ML-r²SCAN gives La(SeO4)Cl in C2/m (remark: without LO-TO splitting) a highest phonon wavenumber at q = 0 (without LO–TO splitting) of 943 cm^-1.
ML-r²SCAN+U and HSE06 gives Sr2MnHfO6 in P-1, triclinic an ε_s of 27.
ML-r²SCAN predicts that the (011) Hf49Zr7Si8 surface in P2_1/m, monoclinic has a r2SCAN E_ad(H2O) of -1.2 eV.
ML-r²SCAN+rVV10 gives I41md NbP(103) on P63mc ZnO(10-10) (remark: this method failed a lab check) an interface separation energy of 1.4 J m⁻².
ML-r²SCAN predicts that the (10-10) surface of InHf4Te3 in P63/mmc has a work function φ of 3.9 eV.
ML-r²SCAN predicts that an YZr gate electrode on a-Al2O3 (remark: a learned potential made the glass) has an unrelaxed W_ad of 3.6 J m⁻².
ML-r²SCANh gives Sc2(CO3)3 in I213 a high-frequency dielectric constant ε_∞ of 2.7.
ML-r²SCAN+rVV10 gives NaTlBaMgCrO4(PO4)2 in P-3, trigonal a heat of formation of -2.4 eV per atom.